- Al1 Ge1 In1 Te1 [P31m, trigonal], Te vacancy (V_{Te}): an ML model of the study of a defect (r2SCAN+rVV10, against HSE06's band edges) (remark: further charges may be stable) defect's formation energy in mid-gap, under the growth that favours it 1.85 eV